These calculated values have been blurred a little, so none is exact

{"formula": "monoclinic Ga2O3", "case": "S_O substitution beside Fe replacing a Ga atom", "xc": "approximate HSE06", "binding energy of the pair in charge state +2 [eV]": -0.04}
{"formula": "m-HfO2", "case": "C occupying one O site as a nearest neighbour of the Nb-on-Hf substitution", "xc": "approximate HSE06", "remark": "C_O–Nb_Hf(+5) may not be converged", "charge-conserving binding energy for C_O(+4) + Nb_Hf(+1) → C_O–Nb_Hf(+5) [eV]": -0.87}
{"formula": "monoclinic ZrO2", "case": "Cl at an O site paired with a Sc_Zr substitution", "xc": "approximate HSE06", "remark": "the host may rearrange around Cl_O(+3)", "energy lowering upon pairing, Cl_O(+3) + Sc_Zr(-1) → Cl_O–Sc_Zr(+2) [eV]": 0.89}
{"formula": "alpha-Al2O3", "sg": "R-3c", "case": "Zn_Al-V_O complex", "xc": "approximate HSE06", "pair binding energy (Zn_Al(-1) + v_O(+2) → Zn_Al–v_O(+1)) [eV]": 1.84}
{"formula": "zinc-blende GaAs", "case": "In on Ga's site next to Te on As's site", "xc": "approximate HSE06", "binding energy (positive if they attract) (between neutral defects) [eV]": 0.32}
{"formula": "hexagonal La2O3", "case": "nearest-neighbour configuration of a vacancy on the La sublattice and Ge on the La sublattice", "xc": "approximate HSE06", "remark": "the host may rearrange around Ge_La–v_La(+1); Ge_La–v_La can rearrange into a lower defect; the host may rearrange around v_La(0)", "binding energy at E_F = the host's own trapped hole's level [eV]": 0.73}
{"formula": "Hf0.5Zr0.5O2 in hafnia's polar orthorhombic form, with Hf and Zr in alternate (001) planes", "case": "complex of a single Hf vacancy and substitutional Si on the Hf site at nearest-neighbour separation", "xc": "approximate HSE06", "remark": "Si_Hf–v_Hf(-4) may not be converged; v_Hf can rearrange into a lower defect", "complex binding energy, Si_Hf(0) + v_Hf(-4) → Si_Hf–v_Hf(-4) [eV]": 0.9}
{"formula": "silicon", "case": "nearest-neighbour pair of Pd on the Si sublattice and H at an interstitial site", "xc": "approximate HSE06", "binding energy of the +1 complex [eV]": 1.7}
{"formula": "wurtzite AlN", "case": "Si_Al-Si_Al complex", "xc": "approximate HSE06", "pair binding energy (Si_Al(+1) + Si_Al(+1) → Si_Al–Si_Al(+2)) [eV]": -0.45}
{"formula": "diamond", "case": "As substituting for C and one S atom in place of a host C atom side by side", "xc": "approximate HSE06", "remark": "As_C–S_C(+1) has rearranged away from the named sites; the host may rearrange around As_C–S_C(+1)", "binding energy of the complex formed via As_C(+1) + S_C(0) → As_C–S_C(+1) [eV]": 0.86}
{"formula": "hexagonal GaN", "case": "As substituting for N adjacent to Al substituting for Ga", "xc": "approximate HSE06", "binding energy for E_F pinned at the conduction band's bottom [eV]": -0.04}
{"formula": "bixbyite In2O3", "case": "Zn on the In sublattice adjacent to the V_O defect", "xc": "approximate HSE06", "binding energy (attraction positive) for Zn_In(-1) + v_O(+2) → Zn_In–v_O(+1) [eV]": 0.99}
{"formula": "zinc-blende SiGe", "case": "first-neighbour pair formed by the B-on-Ge substitution and the O interstitial, an ordered alloy", "xc": "approximate HSE06", "binding energy (attraction positive) for B_Ge(-1) + O_i(0) → B_Ge–O_i(-1) [eV]": 0.99}
{"formula": "wurtzite ZnO", "case": "nearest-neighbour pair of a single Li atom replacing Zn and substitutional Li on the Zn site", "xc": "approximate HSE06", "remark": "a level of Li_Zn(0) may be missing; Li_Zn probably holds its hole too weakly here", "charge-neutral pair binding energy [eV]": -0.25}
{"formula": "quartz (SiO2)", "sg": "P3221", "case": "C on O's site next to N on O's site", "xc": "approximate HSE06", "remark": "C_O–N_O(-1) has rearranged away from the named sites; C_O–N_O(-1) may not be converged", "binding energy (positive if they attract) (C_O(0) + N_O(-1) → C_O–N_O(-1)) [eV]": 1.2}
{"formula": "hafnon, HfSiO4", "case": "Al on Si's site next to Al on Si's site", "xc": "approximate HSE06", "pair binding energy at total charge 0 [eV]": 0.52}
{"formula": "ZB InP", "case": "substitutional S on the P sublattice next to a H_i interstitial", "xc": "approximate HSE06", "binding energy evaluated at mid-gap [eV]": -0.29}
{"formula": "4H-SiC", "sg": "P63mc", "case": "one C atom in place of a host Si atom adjacent to O at a site normally held by C", "xc": "approximate HSE06", "binding energy (positive if they attract) (C_Si(0) + O_C(+2) → C_Si–O_C(+2)) [eV]": 1.36}
{"formula": "rutile TiO2", "sg": "P42/mnm", "case": "H interstitial next to an extra, interstitial H atom", "xc": "approximate HSE06", "remark": "sensitive to the host's soft mode", "equilibrium binding energy at the host's own trapped electron's level [eV]": 0.06}
{"formula": "2H-WS2", "case": "vacancy of S next to a vacancy of S", "xc": "approximate HSE06", "equilibrium binding energy at mid-gap [eV]": -0.07}
{"formula": "zircon (ZrSiO4)", "case": "N_O substitution beside La in place of one Zr atom", "xc": "approximate HSE06", "binding energy with pair and constituents neutral [eV]": 2.04}
{"formula": "tetragonal SrTiO3", "case": "single Na atom replacing Sr in the first coordination shell of La substituting for Sr", "xc": "approximate HSE06", "remark": "sensitive to the host's soft mode; the perfect host can distort, which the reference lacks", "complex binding energy, La_Sr(+1) + Na_Sr(-1) → La_Sr–Na_Sr(0) [eV]": -0.22}
{"formula": "zinc-blende AlAs", "case": "one O atom in place of a host As atom adjacent to O on the As sublattice", "xc": "approximate HSE06", "remark": "the host may rearrange around O_As–O_As(0)", "binding energy (positive if they attract) (between neutral defects) [eV]": 1.63}
{"formula": "bixbyite Sc2O3", "case": "1NN complex of the Al_Sc substitutional defect with substitutional N on the O site", "xc": "approximate HSE06", "remark": "the host may rearrange around Al_Sc–N_O(+3)", "binding energy for Al_Sc(0) + N_O(+3) → Al_Sc–N_O(+3) [eV]": 0.81}
{"formula": "beta-Si3N4", "case": "C at a Si site paired with C on the Si site", "xc": "approximate HSE06", "binding energy, neutral complex from neutral partners [eV]": 0.34}
{"formula": "diamond-cubic Ge", "case": "Al_Ge-S_Ge pair", "xc": "approximate HSE06", "binding energy of the complex formed via Al_Ge(-1) + S_Ge(0) → Al_Ge–S_Ge(-1) [eV]": 0.88}